InCu5La12 (Immm, orthorhombic) was studied in ML-r2SCAN meta-GGA, where its modulus of elasticity in shear equals 14.1 GPa.
Y2SiTe (I41/amd) was studied in ML-r2SCAN meta-GGA, where its modulus of elasticity in shear equals 41.9 GPa.
LaMg3Sc4Nb6Fe16 (R3m) was studied in ML-r2SCAN meta-GGA, where its modulus of elasticity in shear equals 60 GPa.
Within ML-DFT-LDA, Pd3Ga3In4SeS2 (P-31m, trigonal) is found to have a modulus of elasticity in shear of 24.9 GPa.